Estimated by a model fitted to DFT

{"formula": "L10 NbIr(101) on top of α-Ga(111)", "xc": "ML-predicted r²SCAN+rVV10", "work per unit area to separate the interface into two free surfaces [J/m²]": 3.1}
{"formula": "cubic ScPd3(110) on top of 1T'-MoTe2(001)", "xc": "ML-predicted r²SCAN+rVV10", "work per unit area to separate the interface into two free surfaces [J/m²]": 1.5}
{"formula": "hexagonal BeO(10-10) on top of cubic SrS(100)", "xc": "ML-predicted r²SCAN+rVV10", "work per unit area to separate the interface into two free surfaces [J/m²]": 1.2}
{"formula": "tetragonal TaP(101) on top of rhombohedral CdCN2(11-20)", "xc": "ML-predicted r²SCAN+rVV10", "remark": "this method failed a lab check: work of separation", "work per unit area to separate the interface into two free surfaces [J/m²]": 1.3}